crystal & space group & functional & remark & minimum lattice thermal conductivity [W/(m K)] \\
\hline
Gd$_2$Fe$_{17}$P$_3$ & R$\bar{3}$m & ML-r2SCAN & probably metallic, and in good metals electrons carry most of the heat & 1.2 \\